| formula | method | remark | n-type SBH [eV] |
|---|---|---|---|
| Zr₃Cu₄Si₂ deposited on GaN(0001) | ML-r2SCAN with HSE06 band edges | this method failed a lab check | 0.52 |